{"compound": "MnAl", "space_group": "Pm-3m", "method": "ML-r2SCAN meta-GGA", "F_vib(50 K) [meV/atom]": 44}
{"compound": "La8MnBi16Rh14", "space_group": "R3m", "method": "ML-r2SCAN meta-GGA", "F_vib(50 K) [meV/atom]": 18}
{"compound": "SrLa2O4", "space_group": "Fd-3m", "method": "ML-r2SCAN meta-GGA", "F_vib(50 K) [meV/atom]": 44}
{"compound": "weberite Sr2Sb2O7", "method": "ML-r2SCAN meta-GGA", "F_vib(50 K) [meV/atom]": 64}
{"compound": "Sn2N2S", "space_group": "P-3m1", "method": "ML-r2SCAN meta-GGA", "F_vib(50 K) [meV/atom]": 60}
{"compound": "CaRuO4", "space_group": "I4_1/a", "method": "ML-r2SCAN meta-GGA", "F_vib(50 K) [meV/atom]": 64}
{"compound": "Ta4ZnSi", "space_group": "P4/mcc", "method": "ML-r2SCAN meta-GGA", "F_vib(50 K) [meV/atom]": 34}
{"compound": "BaAl2Ga2CuGe4", "space_group": "I4/mcm", "method": "ML-r2SCAN meta-GGA", "F_vib(50 K) [meV/atom]": 29}
{"compound": "SrBi2CrS8", "space_group": "P2/m", "method": "ML-r2SCAN meta-GGA", "F_vib(50 K) [meV/atom]": 34}
{"compound": "ScMoN3", "space_group": "Pban", "method": "ML-r2SCAN meta-GGA", "F_vib(50 K) [meV/atom]": 76}
{"compound": "BiYTeO6", "space_group": "P-31c", "method": "ML-r2SCAN meta-GGA", "F_vib(50 K) [meV/atom]": 62}
{"compound": "NbV2SbO8F4", "space_group": "P2_1/c", "method": "ML-r2SCAN meta-GGA", "F_vib(50 K) [meV/atom]": 71}